Estimated by a model fitted to DFT

ML-estimated r2SCAN+rVV10 predicts that a film of Rb<sub>2</sub>PtC<sub>2</sub>(10-10) [P-3m1] on SrTe(100) [Fm-3m] has a work of separation (WoS) of 0.19 J/m2. ML-estimated r2SCAN+rVV10 predicts that R-3 Pd20Te7(11-20) on F-43m AgI(110) (remark: this method failed a lab check: work of separation) has a work of separation (WoS) of 0.82 J/m2. ML-estimated r2SCAN+rVV10 predicts that a film of Nb<sub>3</sub>B<sub>2</sub>(100) [P4/mbm] on AgGaS<sub>2</sub>(110) [I-42d] (remark: this method failed a lab check: work of separation) has a work of separation (WoS) of 2.6 J/m2. ML-estimated r2SCAN+rVV10 predicts that a Sr(001)/YTaO<sub>4</sub>(010) stack (remark: this method failed a lab check: a work of adhesion's change between two substrates) has an interfacial cleavage energy of 0.87 J/m2. ML-estimated r2SCAN+rVV10 predicts that P63/mcm Hf5Si3(10-10) on Pm-3m TiRe(110) has a work of separation (WoS) of 5.34 J/m2. ML-estimated r2SCAN+rVV10 gives a film of La(0001) [P6<sub>3</sub>/mmc] on MgTiO<sub>3</sub>(01-12) [R-3] (remark: this method failed a lab check: work of separation) a work of separation (WoS) of 1.57 J/m2. ML-estimated r2SCAN+rVV10 predicts that a film of Ag<sub>3</sub>Sn(001) [Pmmn] on CaO<sub>2</sub>H<sub>2</sub>(0001) [P-3m1] (remark: this method failed a lab check: work of separation) has a work of separation (WoS) of 0.36 J/m2. ML-estimated r2SCAN+rVV10 predicts that I4/mcm Hf2Ge(112) on P63/mmc V2AlC(0001) has a work of separation (WoS) of 4.12 J/m2. ML-estimated r2SCAN+rVV10 predicts that a film of Co<sub>2</sub>B(110) [I4/mcm] on Ni<sub>3</sub>Sn<sub>4</sub>(100) [C2/m] has a work of separation (WoS) of 3.95 J/m2. ML-estimated r2SCAN+rVV10 gives a film of In(101) [I4/mmm] on Ag<sub>2</sub>F(01-11) [P-3m1] a work of separation (WoS) of 1.28 J/m2. ML-estimated r2SCAN+rVV10 gives a film of NdPt<sub>2</sub>(100) [Fd-3m] on TaNi<sub>2</sub>(112) [I4/mmm] a work of separation (WoS) of 3.88 J/m2. ML-estimated r2SCAN+rVV10 gives a film of TiW(111) [Fd-3m] [bcc (111)] on Ir(110) [Fm-3m] a work of separation (WoS) of 7.27 J/m2. ML-estimated r2SCAN+rVV10 predicts that P-6m2 WC(10-10) on Pm-3m CuAu3(100) has a work of separation (WoS) of 3.42 J/m2. ML-estimated r2SCAN+rVV10 gives a film of MnIr(110) [P4/mmm] on NdPt<sub>2</sub>(110) [Fd-3m] a work of separation (WoS) of 3.59 J/m2. ML-estimated r2SCAN+rVV10 predicts that a film of MnPd(110) [P4/mmm] on CaAgAs(10-10) [P-62m] (remark: this method failed a lab check: work of separation) has a work of separation (WoS) of 2.17 J/m2. ML-estimated r2SCAN+rVV10 predicts that a film of NiSi(011) [Pnma] on TiO(20-1) [C2/m] has a work of separation (WoS) of 2.29 J/m2. ML-estimated r2SCAN+rVV10 predicts that a film of CoGe(001) [C2/m] on Ir<sub>4</sub>Si<sub>5</sub>(001) [P2<sub>1</sub>/m] has a work of separation (WoS) of 4 J/m2. ML-estimated r2SCAN+rVV10 gives a film of CaMg<sub>2</sub>As<sub>2</sub>(10-11) [P-3m1] on SnS(100) [Pnma] a work of separation (WoS) of 0.5 J/m2. ML-estimated r2SCAN+rVV10 predicts that a Pt<sub>3</sub>Sn(111)/Sn-ended Zr<sub>2</sub>SnC(0001) stack (remark: this method has passed no lab check, and failed one on pairs that react) has an interfacial cleavage energy of 2.75 J/m2. ML-estimated r2SCAN+rVV10 gives a film of Ta<sub>2</sub>C(01-11) [P-3m1] on Ag<sub>2</sub>GeS<sub>3</sub>(010) [Cmc2<sub>1</sub>] (remark: this method failed a lab check: work of separation) a work of separation (WoS) of 2.43 J/m2. ML-estimated r2SCAN+rVV10 gives a film of SrSnO<sub>3</sub>(001) [Pnma] on Ca<sub>3</sub>WO<sub>6</sub>(010) [P2<sub>1</sub>/c] a work of separation (WoS) of 2.75 J/m2. ML-estimated r2SCAN+rVV10 gives a film of LaSb(100) [Fm-3m] on BPO<sub>4</sub>(100) [I-4] (remark: this method failed a lab check: work of separation) a work of separation (WoS) of 0.39 J/m2. ML-estimated r2SCAN+rVV10 predicts that Fm-3m TaN(100) on Fd-3m LaMg2(100) has a work of separation (WoS) of 2.1 J/m2. ML-estimated r2SCAN+rVV10 predicts that a film of MgB<sub>2</sub>(10-10) [P6/mmm] on Au(100) [Fm-3m] has a work of separation (WoS) of 2.61 J/m2.